Rough figures, taken from calculations and perturbed at random.

Our approximate r²SCAN estimate of the interfacial segregation energy (Ge bulk reference) for interstitial Li at the GaAs/Ge(001) interface (incorporated dose: 0.78x10^14 at/cm2) is -0.08 eV.
When In in place of Al or Ga at the interface of Al0.5Ga0.5As on GaAs(001) (1.56×10¹⁴ per cm²) is treated with approximate HSE06, the segregation energy from bulk Al₀.₅Ga₀.₅As is 0.11 eV.
Result for O_i at the Ge/Si(111) heterointerface (incorporated dose: 1.95x10^14 at/cm2), approximate r²SCAN level, interfacial segregation energy (Ge bulk reference): about -1.38 eV.
The approximate r²SCAN result for the interfacial segregation energy (Si bulk reference) of Sn_Ge or Sn_Si at the Si₀.₇₅Ge₀.₂₅/Si(001) interface (incorporated dose: 1.69x10^14 at/cm2) (remark: the alloy is an ordered stand-in) is -0.1 eV.
For reference, the approximate HSE06 interfacial segregation energy (Si bulk reference) for S in place of Ge or Si at the interface of Ge on Si(110) (1.59×10¹⁴ per cm²) is about -0.2 eV.
Turning to interstitial Cu at the Si₀.₅Ge₀.₅/Si(111) interface (incorporated dose: 1.95x10^14 at/cm2) (remark: another sort of site lies lower; the alloy is an ordered stand-in), the approximate HSE06 segregation energy from bulk Si₀.₅Ge₀.₅ amounts to about -0.19 eV.
If you need the interfacial segregation energy (Si bulk reference) for Al_Ge or Al_Si at the interface between Si and the Si₀.₇₅Ge₀.₂₅(001) substrate (incorporated dose: 1.66x10^14 at/cm2) (remark: the alloy is an ordered stand-in), approximate r²SCAN gives about -0.18 eV.
If you need the segregation energy from bulk Al₀.₂₅Ga₀.₇₅As for H_i at the Al₀.₂₅Ga₀.₇₅As/GaAs(001) heterointerface (incorporated dose: 1.56x10^14 at/cm2), approximate HSE06 gives -0.08 eV.
Turning to Sn in place of Ge or Si at the interface of Si0.5Ge0.5 on Si(110) (1.19×10¹⁴ per cm²) (remark: the alloy is an ordered stand-in), the approximate r²SCAN segregation energy from bulk Si₀.₅Ge₀.₅ amounts to about 0.0 eV.
We report the approximate r²SCAN segregation energy from bulk Al₀.₂₅Ga₀.₇₅As for scandium substituted for aluminum or gallium at the interface between Al₀.₂₅Ga₀.₇₅As and the GaAs(001) substrate (incorporated dose: 0.78x10^14 at/cm2) as -0.09 eV.
Evaluating the segregation energy from bulk GaAs for C in place of As at the interface of In0.25Ga0.75As on GaAs(001) (1.56×10¹⁴ per cm²) with approximate HSE06 gives -0.07 eV.
In the approximate r²SCAN description of Bi in place of Ge or Si at the interface of Ge on Si(110) (1.59×10¹⁴ per cm²), the interfacial segregation energy (Si bulk reference) is -0.05 eV.
The approximate r²SCAN data give the interfacial segregation energy (Si bulk reference) for N_Ge or N_Si at the interface between Si and the Si₀.₇₅Ge₀.₂₅(001) substrate (incorporated dose: 1.66x10^14 at/cm2) (remark: another sort of site lies lower; the alloy is an ordered stand-in; a nearly equal site gives another shift) as -0.13 eV.
If you need the segregation energy from bulk GaAs for germanium substituted for aluminum or gallium at the interface between Al₀.₂₅Ga₀.₇₅As and the GaAs(001) substrate (incorporated dose: 1.56x10^14 at/cm2), approximate r²SCAN gives about -0.04 eV.
The segregation energy from bulk InP for zinc substituted for gallium or indium at the interface between In₀.₅Ga₀.₅As and the InP(001) substrate (incorporated dose: 1.43x10^14 at/cm2), according to approximate HSE06, is about -0.30 eV.
Entry for F_i at the In₀.₅Al₀.₅P/In₀.₅Ga₀.₅P(001) heterointerface (incorporated dose: 1.55x10^14 at/cm2): approximate HSE06 segregation energy from bulk In₀.₅Ga₀.₅P = about -0.64 eV.
In the case of S_Ge at the GaAs/Ge(001) heterointerface (incorporated dose: 1.55x10^14 at/cm2), the interfacial segregation energy (Ge bulk reference) from approximate r²SCAN is -0.55 eV.
